# Estimates from a network trained on simulations for possibly hypothetical materials (not calculations)

Q: What does ML-r²SCAN with HSE06 band edges give for Ta_Mg in MgTaO3F (space group P-1) (remark: further charges may be stable)?
A: The acceptor ionization energy (0/1−) is 5.34 eV.

Q: What does ML-r²SCAN with HSE06 band edges give for Mg on Sc's site in Sc2Se3 (space group Fddd) (remark: further charges may be stable)?
A: The acceptor ionization energy (0/1−) is 0.00 eV.